{"compound": "Ir8Fe6Zn5Al2", "space_group": "P-4m2, #115", "method": "ML-DFT-r2SCAN", "modulus of rigidity (G) [GPa]": 96}
{"compound": "monoclinic Bi2Se3O10(110) with a trigonal Te(10-10) overlayer", "method": "ML-r2SCAN+rVV10", "remark": "this method failed a lab check", "interfacial work of separation [J/m²]": 0.22}
{"compound": "melt-quenched amorphous GeAsS (atomic ratio Ge:As:S = 29:30:41)", "method": "ML-r2SCAN+D3", "remark": "a learned potential made the glass", "form. energy [eV atom⁻¹]": -0.10}
{"compound": "Pm-3m ScAl3(100) on I41/amd ScPO4(110)", "method": "ML-r2SCAN+rVV10", "remark": "this method failed a lab check", "interfacial work of separation [J/m²]": 0.93}
{"compound": "LiGaO2", "space_group": "Fdd2", "system": "(011) surface", "method": "ML-DFT-r2SCAN", "ionization potential [eV]": 6.00}
{"compound": "Al4HgAs4Se", "space_group": "R3m, #160", "system": "point defect As_Se", "method": "ML-DFT-HSE06", "remark": "further charges may be stable", "(-1/0) acceptor level above the valence band [eV]": 0.60}
{"compound": "stack with a mixed oxide of lutetium (50%) and calcium (50%) between amorphous SiO2 and amorphous HfO2", "method": "ML-DFT-r2SCAN", "remark": "a learned potential made the glass; this method failed a lab check; the HfO2 is largely crystalline", "Vth shift [V]": -0.595}
{"compound": "Co2BC", "space_group": "Cmcm", "method": "ML-DFT-r2SCAN", "room-temperature resistivity [micro-ohm cm]": 24.8}
{"compound": "ThRbKCl6", "space_group": "Pbcn, #60", "method": "ML-r2SCAN+rVV10", "me* [m0]": 43}
{"compound": "film of Ta(110) on Si2N2O(110)", "method": "ML-r2SCAN+rVV10 with HSE06 band edges", "n-type barrier height [eV]": 3.62}
{"compound": "(110) Au2NiTa surface", "space_group": "P4mm, #99", "method": "ML-DFT-r2SCAN", "γ_surf [J/m²]": 1.51}
{"compound": "β-Al0.5In0.5GaO3/β-Al0.5Ga1.5O3 on β-Al0.75Ga1.25O3(001)", "method": "an ML model of a dielectric-dependent hybrid + SOC", "remark": "this method failed a lab check", "ΔEv (β-Al0.5In0.5GaO3 relative to β-Al0.5Ga1.5O3) [eV]": 0.29}